# Predictions of a model fitted to DFT for known or invented materials (not simulated directly)

We ran ML-r2SCAN+rVV10 with HSE06 band edges on P63/mmc Mo2GaC(0001) on C2/m Y2Si2O7(110) (remark: this method failed a lab check) and found that its ΦBn is 1.92 eV.
We ran ML-r2SCAN+rVV10 with HSE06 band edges on an YB12(110) [Fm-3m]/PbSe(100) [Fm-3m] stack (remark: this method failed a lab check) and found that its ΦBn is -0.09 eV.
We ran ML-r2SCAN+rVV10 with HSE06 band edges on a Ga(100) [Cmce]/Ca3VN3(010) [Cmcm] stack, lattice match 2 (remark: this method failed a lab check) and found that its ΦBn is 0.92 eV.
We ran ML-r2SCAN+rVV10 with HSE06 band edges on a Pd5B2(100) [C2/c]/Pb2ZrTiO6(110) [I4mm] [perovskite (100)] stack (remark: this method failed a lab check) and found that its ΦBn is 1.16 eV.
We ran ML-r2SCAN+rVV10 with HSE06 band edges on a VIr3(111) [Pm-3m]/LiMgAs(001) [P4/nmm] stack (remark: this method failed a lab check) and found that its ΦBn is 0.30 eV.
We ran ML-r2SCAN+rVV10 with HSE06 band edges on a V3Sn(100) [Pm-3n]/BaTiO3(100) [Amm2] stack (remark: this method failed a lab check) and found that its ΦBn is 0.34 eV.
When a ScAs(100) [Fm-3m]/SrZn2As2(10-11) [P-3m1] stack is calculated with ML-r2SCAN+rVV10 with HSE06 band edges (remark: this method failed a lab check), the ΦBn is 0.97 eV.
We ran ML-r2SCAN+rVV10 with HSE06 band edges on a PtCoO2(01-12) [R-3m]/SiO2(101) [I-42d] stack (remark: this method failed a lab check) and found that its ΦBn is 3.81 eV.
We ran ML-r2SCAN+rVV10 with HSE06 band edges on a Ti2AlN(0001) [P6_3/mmc]/AgInSe2(110) [I-42d] stack (remark: this method failed a lab check) and found that its ΦBn is -0.38 eV.
When Pm-3m ErMg(100) on R3m Sb2TeSe2(0001) is calculated with ML-r2SCAN+rVV10 with HSE06 band edges (remark: this method failed a lab check; 4f levels left out), the ΦBn is -0.02 eV.
We ran ML-r2SCAN+rVV10 with HSE06 band edges on a NiGe(001) [Pnma]/CsCl(110) [Pm-3m] stack (remark: this method failed a lab check) and found that its ΦBn is 2.87 eV.
We ran ML-r2SCAN+rVV10 with HSE06 band edges on an Au(100) [Fm-3m]/HfS2(0001) [P-3m1] stack (remark: this method failed a lab check) and found that its ΦBn is 0.26 eV.
We ran ML-r2SCAN+rVV10 with HSE06 band edges on a Ti5Se4(110) [I4/m]/BaSe(100) [Fm-3m] stack (remark: this method failed a lab check) and found that its ΦBn is 0.65 eV.
We ran ML-r2SCAN+rVV10 with HSE06 band edges on a CaAg(111) [Cmcm]/SnO2(101) [P4_2/mnm] stack (remark: this method failed a lab check) and found that its ΦBn is -0.31 eV.
When a TiTe2(0001) [P-3m1]/Ag2BaGeS4(100) [I-42m] stack is calculated with ML-r2SCAN+rVV10 with HSE06 band edges (remark: this method failed a lab check), the ΦBn is 1.16 eV.
When Fm-3m Al(110) on I-42d CuAlS2(101) is calculated with ML-r2SCAN+rVV10 with HSE06 band edges (remark: this method failed a lab check), the ΦBn is 1.62 eV.